Surrogate-model predictions

Formula & Functional & Remark & Work of separation [J/m²] \\
\hline
Pm-3m Cu$_{3}$Au(110)/P6/mmm scandium diboride (10-11) interface & surrogate r2SCAN+rVV10 & - & 3.35 \\
Fm-3m copper(110)/I4$_{1}$/amd tin(100) interface & surrogate r2SCAN+rVV10 & - & 2.25 \\
iron(110)/Sr-ended strontium hafnate (010) (orthorhombic perovskite structure) interface & surrogate r2SCAN+rVV10 & this method failed a lab check: a work of adhesion's change between two substrates & 1.45 \\
I4/mcm V5Si3(110) on P6/mmm NbAu2(10-10) & surrogate r2SCAN+rVV10 & - & 4.56 \\
Fm-3m NaBr(100) on Fm-3m SrS(100) & surrogate r2SCAN+rVV10 & - & 0.74 \\
Fm-3m Ca(110) on F-43m ZnS(110) & surrogate r2SCAN+rVV10 & this method failed a lab check: work of separation & 1.71 \\
P6/mmm LaGa$_{2}$(10-12)/Fd-3m germanium(100) interface & surrogate r2SCAN+rVV10 & this method failed a lab check: work of separation & 2.08 \\
P4/mmm platinum manganese (001)/Pa-3 MgSe$_{2}$(100) interface & surrogate r2SCAN+rVV10 & this method failed a lab check: work of separation & 2.11 \\
barium(110)/C-ended Ti$_{3}$AlC(001) (antiperovskite structure) interface & surrogate r2SCAN+rVV10 & this method has passed no lab check, and failed one on pairs that react & 1.45 \\
P-6m2 tantalum nitride (10-10)/Pa-3 platinum diphosphide (100) interface & surrogate r2SCAN+rVV10 & this method failed a lab check: work of separation & 1.37 \\
P6$_{3}$/mmc Ti$_{2}$GaN(10-10)/Cmcm barium zinc oxysulfide (110) interface & surrogate r2SCAN+rVV10 & this method failed a lab check: work of separation & 1.9 \\
Pnma Ir2Si(001) on P-3m1 Nd2O2Se(01-11) & surrogate r2SCAN+rVV10 & this method failed a lab check: work of separation & 1.49 \\
Cmcm CaAg(111)/C2/m cobalt monogermanide (100) interface & surrogate r2SCAN+rVV10 & - & 2.43 \\
R-3m antimony(0001)/Fd-3m Pd$_{13}$Te$_{3}$(111) interface & surrogate r2SCAN+rVV10 & - & 1.94 \\
P6$_{3}$/mmc ZrNi$_{3}$(0001)/Pnma lanthanum gallate (110) interface & surrogate r2SCAN+rVV10 & this method failed a lab check: work of separation & 2.31 \\
Immm RbO(001)/Fd-3m zinc rhodium oxide (110) interface & surrogate r2SCAN+rVV10 & - & 1.12 \\